Surrogate-model predictions

With surrogate HSE06, we obtain for the nearest-neighbour pair of the Co_i defect and Te occupying one C site in 4H-SiC a binding energy (Fermi level at the conduction band's bottom) of 0.59 eV.